Learned estimates of DFT results for possibly hypothetical materials

[ML-r²SCAN+rVV10 with HSE06 band edges] Ir(001) on MgF2(110) (rutile structure): electron barrier = 3.62 eV
[ML-HSE06 hybrid DFT] MgGa2O4 (Imma): formation energy = -2.26 eV per atom
[ML-r2SCAN meta-GGA] Ba2Pd3PtTl2Al2 (Amm2), (001) surface: surface energy = 0.60 J/m²
[ML-r²SCAN with HSE06's shift] amorphous Ge7Al7S86 (remark: a learned potential made the glass; this method failed a lab check): estimated Tauc gap = 2.33 eV
[ML-r²SCAN+rVV10] ZrCs2I5Br (I4mm): hole mass = 0.92 m_e
[ML-r2SCAN meta-GGA] K2Te2O7 (Imma): electronic permittivity by r2SCAN = 3.53
[ML-r2SCAN meta-GGA] crystalline Ta3AlC4/a-ZrO2 interface, interfacial oxygen 4.5 nm⁻² (remark: a learned potential made the glass; this method failed a lab check): effective work function = 3.76 eV
[ML-HSE06 hybrid DFT] LuLi3Br6 (C2): estimated band gap = 5.74 eV
[ML-r²SCAN with HSE06 band edges] VPt3–CdZnTe2 (110) interface (remark: this method failed a lab check): electron barrier = 0.56 eV
[ML-r²SCAN, quasi-harmonic to first order] Pt4Mn (Fd-3m): mean linear thermal expansion at 300 K by r2SCAN = 9.9 10⁻⁶/K
[ML-RPBE] TiOF (P4/mmm), (110) surface: adsorption energy of OH by RPBE = -0.61 eV
[ML-r²SCAN+U+rVV10] MoFeLaBaO6 (P-42c), (001) surface: surface energy = 1.37 J/m²